Output of a DFT surrogate for materials that may not exist (not simulated directly)

With ML-r2SCAN shifted to the HSE06 gap, we obtain for CaGe₂N₄Sr (C2/c) a predicted E_onset − Eg of 0.180 eV.
With ML-r2SCAN+U shifted to the HSE06 gap, we obtain for CaO₉V₄ (P2₁) a predicted E_onset − Eg of 0.072 eV.
With ML-r2SCAN shifted to the HSE06 gap, we obtain for NaV(AsO4)2 (C2/m) a predicted E_onset − Eg of 0.261 eV.
With ML-r2SCAN+rVV10 shifted to the HSE06 gap, we obtain for HgS₄SiSr (Ama2) a predicted E_onset − Eg of 0.522 eV.
With ML-r2SCAN shifted to the HSE06 gap, we obtain for Cs₂Li₂S₃Se (P2₁/c) a predicted E_onset − Eg of 0.293 eV.
Calculations on NdVO2(SeO3)2 (Aem2) with ML-r2SCAN shifted to the HSE06 gap (remark: 4f levels left out) yield a predicted E_onset − Eg of 0.192 eV.
Calculations on BaCaZnF6 (P-31c) with ML-r2SCAN shifted to the HSE06 gap yield a predicted E_onset − Eg of 0.974 eV.
Calculations on F₆GePb₂ (P3̄) with ML-r2SCAN+U shifted to the HSE06 gap yield a predicted E_onset − Eg of 0.211 eV.
With ML-r2SCAN shifted to the HSE06 gap, we obtain for Ce₂O₅S₂Sc₂ (I4/mmm) a predicted E_onset − Eg of 0.140 eV.
Calculations on AlGaSb2O8 (C2) with ML-r2SCAN shifted to the HSE06 gap yield a predicted E_onset − Eg of 0.455 eV.
Calculations on Br₃FLi₄ (Pmn2₁) with ML-r2SCAN+U shifted to the HSE06 gap yield a predicted E_onset − Eg of 0.051 eV.
With ML-r2SCAN+rVV10 shifted to the HSE06 gap, we obtain for Cl₆Fr₂Pu (Fm3̄m) a predicted E_onset − Eg of 0.187 eV.
Calculations on AgLa₅O₈ (I4̄) with ML-r2SCAN shifted to the HSE06 gap + spin-orbit coupling yield a predicted E_onset − Eg of 0.381 eV.
With ML-r2SCAN shifted to the HSE06 gap, we obtain for Ga₁₀GeO₂₀Pb₃ (C2/m) a predicted E_onset − Eg of 0.243 eV.
With ML-r2SCAN+rVV10 shifted to the HSE06 gap, we obtain for Cl₈HgLi₂Re (P1̄) a predicted E_onset − Eg of 0.170 eV.
Calculations on I₄KLiMn (I4̄) with ML-r2SCAN+U+rVV10 shifted to the HSE06 gap yield a predicted E_onset − Eg of 0.116 eV.
Calculations on Ba₆F₆SSe₂ (C2) with ML-r2SCAN shifted to the HSE06 gap yield a predicted E_onset − Eg of 0.100 eV.
With ML-r2SCAN+rVV10 shifted to the HSE06 gap, we obtain for Br₆NaNpV (R3̄c) a predicted E_onset − Eg of 0.046 eV.
Calculations on C11H15BF2 (P-1) with ML-r2SCAN+rVV10 shifted to the HSE06 gap yield a predicted E_onset − Eg of 0.064 eV.
Calculations on CsAgRuF6 (P312) with ML-r2SCAN shifted to the HSE06 gap yield a predicted E_onset − Eg of 0.034 eV.
With ML-r2SCAN+rVV10 shifted to the HSE06 gap, we obtain for Br₆LiReTl (P3̄1c) a predicted E_onset − Eg of 0.122 eV.
With ML-r2SCAN shifted to the HSE06 gap, we obtain for Mo₂O₈RbY (C2/c) a predicted E_onset − Eg of 0.114 eV.
Calculations on C₁₄H₁₂N₃ (P1̄) with ML-r2SCAN+rVV10 shifted to the HSE06 gap yield a predicted E_onset − Eg of 0.064 eV.
Calculations on Ga₄O₁₅Sc₂Sr₆ (C2) with ML-r2SCAN shifted to the HSE06 gap yield a predicted E_onset − Eg of 0.112 eV.
Calculations on Ge₃Se₄Sr (Pm) with ML-r2SCAN+rVV10 shifted to the HSE06 gap yield a predicted E_onset − Eg of 0.094 eV.
Calculations on Fe₃H₂In₂O₁₀ (P2₁/c) with ML-r2SCAN+U shifted to the HSE06 gap yield a predicted E_onset − Eg of 0.135 eV.
Calculations on Cu₂O₆W (Fddd) with ML-r2SCAN shifted to the HSE06 gap yield a predicted E_onset − Eg of 0.119 eV.
With ML-r2SCAN shifted to the HSE06 gap, we obtain for AmKO₈S₂ (P3̄) a predicted E_onset − Eg of 0.096 eV.
With ML-r2SCAN+rVV10 shifted to the HSE06 gap, we obtain for GaHSe (Cm) a predicted E_onset − Eg of 0.223 eV.
Calculations on Ca2Hf2OF12 (Cm) with ML-r2SCAN+rVV10 shifted to the HSE06 gap yield a predicted E_onset − Eg of 0.103 eV.
With ML-r2SCAN+rVV10 shifted to the HSE06 gap, we obtain for Au₂CoH₁₆N₈Th₈ (C2/m) a predicted E_onset − Eg of 0.374 eV.
Calculations on AuF₆Li₂ (P4₂/mnm) with ML-r2SCAN shifted to the HSE06 gap yield a predicted E_onset − Eg of 0.086 eV.